Surrogate-model predictions

Compound; Theory; Work of separation [J/m²]
F-43m GaAs(100) on I-4 ZnIn2Se4(001); ML-estimated r²SCAN+rVV10; 1.93